Approximate values from a learned model for possibly hypothetical materials (not calculations).

With ML-r2SCAN, we obtain for Ba4SiP4 [P4_2/nmc] a distance to the next valence band of 0.001 eV.
Calculations on LiInBr4 [P2_1/c] with ML-r²SCAN+rVV10 yield a distance to the next valence band of 0.001 eV.
With ML-r2SCAN, we obtain for Mg8SrB6N12 [Pm-3m] a distance to the next valence band of 0.000 eV.
Calculations on RaP3I4F13 [Fddd] with ML-r²SCAN+rVV10 yield a distance to the next valence band of 0.025 eV.